These calculated values have been blurred a little, so none is exact.

The approximate DFT-HSE06 data give the trap level E_t − E_v (2+/1+) for a F–N defect pair (F(O)–N(O)) in hafnon (hafnium silicate) as 1.07 eV.
The value we adopt for the approximate DFT-r2SCAN trap level E_t − E_v (1+/0) of a F–Y defect pair (F(O)–Y(Ge)) in alpha-quartz germanium dioxide (P3121, #152) is about 0.74 eV.
The approximate DFT-r2SCAN prediction for the trap level E_t − E_v (1-/2-) of a Ga–Y defect pair (Ga(Hf)–Y(Hf)) in monoclinic ordered Hf0.5Zr0.5O2 (Pc, #7, chemically ordered alloy) is 0.59 eV.
Within the approximate DFT-HSE06 approximation, the trap level E_t − E_v (0/1-) for Zn on Si's site next to interstitial Li in diamond cubic Si (Fd-3m) takes the value about 0.57 eV.
Modelling a W–H defect pair (W(Hf)–H(i)) in monoclinic ordered Hf0.5Zr0.5O2 (Pc, #7, chemically ordered alloy) (remark: some electrons of W_Hf–H_i(-3) may be the host's own) with approximate PBE0, one finds that the trap level E_t − E_v (2-/3-) is about 5.39 eV.
The trap level E_t − E_v (3+/2+) for a N–S defect pair (N(O)–S(O)) in zinc oxide (ZnO) (remark: N_O–S_O can rearrange into a lower defect), according to approximate DFT-HSE06, is about 0.39 eV.
Approximate DFT-HSE06 | an Ag–Na defect pair (Ag(Zn)–Na(Zn)) in zinc oxide (ZnO) | trap level E_t − E_v (0/1-) | 0.05 eV
For a Si–Ta defect pair (Si(Hf)–Ta(Hf)) in monoclinic ordered Hf0.5Zr0.5O2 (Pc, #7, chemically ordered alloy), the approximate DFT-r2SCAN trap level E_t − E_v (1+/1-) is about 4.3 eV.
With exchange and correlation described by approximate DFT-r2SCAN, the trap level E_t − E_v (1-/2-) for Li on Mg's site next to N on O's site in MgO (Fm-3m) is about 2.9 eV.
Our approximate DFT-HSE06 estimate of the trap level E_t − E_v (8+/6+) for a S–vacancy defect pair (S(O)–V(O)) in monoclinic hafnium oxide (remark: S_O–v_O(+8) is lower with its parts further apart; S_O–v_O(+8) has rearranged away from the named sites; S_O–v_O(+8) may not be converged; S_O–v_O(+6) is lower with its parts further apart; S_O–v_O(+6) has rearranged away from the named sites; S_O–v_O(+6) may not be converged; the host may rearrange around S_O–v_O(+6); the host may rearrange around S_O–v_O(+8); a level of S_O–v_O may be missing) is about 0.18 eV.
[approximate DFT-HSE06] The trap level E_t − E_v (1+/1-) for an Y–H defect pair (Y(La)–H(i)) in hexagonal lanthanum oxide (P-3m1, #164) is about 3.5 eV.
Method: approximate DFT-HSE06; property: trap level E_t − E_v (0/1-); structure: Be on Si's site next to N on C's site in 4H-SiC (P63mc); value: 0.86 eV.
